Estimated by a model fitted to DFT

ML-predicted r²SCAN+rVV10 run on PtSn₂(110) [Fm3̄m]/CaZrO₃(001) [Pnma] stack (remark: this method failed a lab check: work of separation) finished: W_sep = 0.7 J m-2